{"compound": "Si₅Sn₁₅O₃₂", "space_group": "P4mm", "system": "(100) surface plane", "method": "an ML model of the study of adsorption in HSE06 (starting from r²SCAN's structures)", "E_ads(S) from HSE06 [eV]": 0.05}
{"compound": "Sr₂Bi₂O₅", "space_group": "Ima2", "system": "(010) surface plane", "method": "ML-RPBE", "DFT-RPBE adsorption energy E_ads of H [eV]": -0.19}
{"compound": "Sc₄Zn₂GaCo₄Sn", "space_group": "Fm3̄m", "system": "(210) surface plane", "method": "ML-RPBE", "DFT-RPBE adsorption energy E_ads of N [eV]": -1.73}
{"compound": "Cr6CuN3", "space_group": "Amm2", "system": "(013) surface", "method": "ML-DFT-r2SCAN", "E_ads of OH (r2SCAN) [eV]": -1.36}
{"compound": "Y₆Fe₂Bi", "space_group": "Immm", "system": "(103) surface plane", "method": "an ML model of the study of adsorption in HSE06+D4 (starting from r²SCAN's structures)", "adsorption energy E_ads of CO calculated using HSE06 with the D4 dispersion correction [eV]": -3.13}
{"compound": "Co₄Si₃Po₅", "space_group": "P2₁", "system": "(100) surface plane", "method": "ML-DFT-r2SCAN", "ΔE_H* (r2SCAN) [eV]": -0.30}
{"compound": "Ti₄TaSiSb₂", "space_group": "I4/mcm", "system": "(100) surface plane", "method": "an ML model of the study of adsorption in HSE06 (starting from r²SCAN's structures)", "E_ads(H) from HSE06 [eV]": -1.28}
{"compound": "OsSn", "space_group": "Pnma", "system": "(011) surface plane", "method": "ML-DFT-r2SCAN", "ΔE_S* (r2SCAN) [eV]": -1.58}